Learned estimates of DFT results for materials that may not exist (not calculations).

Crystal & Space group & Functional & Mass per unit volume [g cm⁻³] \\
\hline
CoZnSbO$_{5}$ & P$\bar{1}$ & ML-r2SCAN+U & 5.88 \\
Mg$_{2}$PtSn intermetallic & P6$_{3}$/mmc & ML-r2SCAN meta-GGA & 7.83 \\
CaYZnIr intermetallic & I$\bar{4}$m2 & ML-r2SCAN meta-GGA & 7.28 \\
Nb$_{18}$SbRu$_{4}$Pt$_{3}$ & P4/m & ML-r2SCAN meta-GGA & 10.5 \\
Ti$_{3}$P$_{4}$ (titanium(IV) phosphide) & I$\bar{4}$3d & ML-r2SCAN+rVV10 & 4.18 \\
GdPtAg intermetallic & P$\bar{6}$2m & ML-r2SCAN meta-GGA & 12.3 \\
indium nickel silver selenide In$_{4}$Ni$_{3}$Ag$_{2}$Se$_{12}$ & P$\bar{1}$ & ML-r2SCAN+rVV10 & 6.26 \\
FeAl2N2 & R-3m & ML-r2SCAN+rVV10 & 4.45 \\
La2ScCrSe6 & P2_1/c & ML-r2SCAN meta-GGA & 5.76 \\
AuY$_{6}$Se$_{3}$S$_{2}$ & C2/m & ML-r2SCAN meta-GGA & 6.10 \\
barium lanthanum oxide BaLa$_{4}$O$_{6}$ & Cmcm & ML-r2SCAN meta-GGA & 6.49 \\
HfIn2As & Pnma & ML-r2SCAN meta-GGA & 8.70 \\
Cd8Ga5Fe2Sn & Fmmm & ML-r2SCAN meta-GGA & 7.69 \\
LiY7Ni7GeF40 & P1 & ML-r2SCAN+U & 4.21 \\
titanium cobalt boride Ti$_{8}$CoB$_{18}$ & P6/mmm & ML-DFT (PBEsol) & 4.75 \\
Ga$_{2}$Th$_{3}$CaTe$_{3}$S$_{7}$ & I4$_{1}$/amd & ML-HSE06+D3 & 6.09 \\